Machine-learning estimates, not calculations

- C2/m TiO(001)/P4/mmm PdHg(101): ML-predicted r2SCAN+rVV10 work of separation 2.11 J m-2
- P-6m2 WN(10-10)/P-4m2 InGaAs$_2$(001) [zincblende (100)]: ML-predicted r2SCAN+rVV10 (remark: this method failed a lab check: work of separation) work of separation 0.83 J m-2
- Pm-3m TiRe(100) on Pmmn Cu3Ge(100): ML-predicted r2SCAN+rVV10 work of separation 3.76 J m-2
- R-3 CaPtF$_6$(11-20)/I-42d SiO$_2$(101): ML-predicted r2SCAN+rVV10 work of separation 1.29 J m-2
- CuAu(101) on AlF3(11−20) (rhombohedral trifluoride structure): ML-predicted r2SCAN+rVV10 (remark: this method failed a lab check: a work of adhesion's change between two substrates) work of separation 0.31 J m-2
- P6$_3$/mmc Pt$_2$B(0001)/R-3c GaF$_3$(10-14): ML-predicted r2SCAN+rVV10 (remark: this method failed a lab check: work of separation) work of separation 0.62 J m-2
- Im-3m Nb(110) on Fm-3m ThSe(100): ML-predicted r2SCAN+rVV10 work of separation 2.24 J m-2
- Pm-3n W(111) on Pm-3m VTc(111): ML-predicted r2SCAN+rVV10 work of separation 6.93 J m-2
- Amm2 BaTiO$_3$(100)/Fm-3m PbSe(100): ML-predicted r2SCAN+rVV10 work of separation 0.58 J m-2
- Fddd TiSi$_2$(001)/I4$_1$/amd Sn(110): ML-predicted r2SCAN+rVV10 work of separation 1.75 J m-2
- P-6m2 NbN(10-11)/Fd-3m LaMg$_2$(111): ML-predicted r2SCAN+rVV10 work of separation 2.54 J m-2
- Im-3m Cr(110)/P4/nmm PrOBr(001): ML-predicted r2SCAN+rVV10 (remark: this method failed a lab check: work of separation) work of separation 0.61 J m-2
- P4/nmm TaMoN(001)/Fm-3m TbTe(100): ML-predicted r2SCAN+rVV10 work of separation 1.19 J m-2
- Fm-3m Al(100)/R-3m RbErS$_2$(0001): ML-predicted r2SCAN+rVV10 (remark: this method failed a lab check: work of separation) work of separation 0.23 J m-2
- Fm-3m Ag(100)/Fddd Ag$_2$SeO$_4$(011): ML-predicted r2SCAN+rVV10 (remark: this method failed a lab check: work of separation) work of separation 1.22 J m-2
- P6/mmm ZrB$_2$(10-11)/I4$_1$/amd Sn(110): ML-predicted r2SCAN+rVV10 work of separation 1.95 J m-2
- P-6m2 MoC(10-10) on P42/mnm TiO2(101): ML-predicted r2SCAN+rVV10 (remark: this method failed a lab check: work of separation) work of separation 1.6 J m-2
- P4/mmm FePt(100)/Ibam SiSe$_2$(100): ML-predicted r2SCAN+rVV10 (remark: this method failed a lab check: work of separation) work of separation 1.57 J m-2
- Pa-3 PtAs$_2$(100)/P4/nmm NdSF(001): ML-predicted r2SCAN+rVV10 work of separation 0.74 J m-2
- Fm-3m La(110)/Cmc2$_1$ Ge$_2$ON$_2$(110): ML-predicted r2SCAN+rVV10 (remark: this method failed a lab check: work of separation) work of separation 3.67 J m-2
- Fm-3m Al(100)/R-3m RbPrSe$_2$(10-11): ML-predicted r2SCAN+rVV10 (remark: this method failed a lab check: work of separation) work of separation 0.4 J m-2
- P63/mmc Ti(10-11) on Fm-3m ZrO2(111): ML-predicted r2SCAN+rVV10 (remark: this method failed a lab check: work of separation) work of separation 2.63 J m-2
- P4$_2$/mnm CrO$_2$(110)/P6/mmm FeSn(10-10): ML-predicted r2SCAN+rVV10 work of separation 1.3 J m-2
- P42/mnm SnO2(101) on P3121 AlPO4(0001): ML-predicted r2SCAN+rVV10 work of separation 2.27 J m-2